Estimates, from a fitted model

# ML-estimated band gap [electron volts]; ML-estimated melting point [K]
MnP2H16C6Cl2 is 3.88, 370
Zn0.3Cd0.7In2Se4 is 1.70, 1254
Lu0.1Er0.9VO4 is 3.73, 2029
In0.71Al0.29As is 1.04, 1275
V7Hf2K3O23 is 2.80, 1352
BaZn4FeO7 is 2.41, 1627
ZnEu2Ge2Se6O is 1.98, 1198
KSc(TeS3)2 is 1.81, 862
Ba1.96Eu0.04ZnSe3 (space group Pnma) is 2.57, 1536
NaSnP0.95Bi0.05 is 0.88, 903
P2BiH7O10 (space group Aea2) is 4.63, 668
In0.45Ga0.55As0.6P0.4 is 1.38, 1236
B0.8Ga0.2P is 2.08, 1978
SnS1.73Se0.27 is 1.93, 997
Bi1.38Sb0.62Te3 is 0.15, 860
Si3Mn2 is 0.64, 1512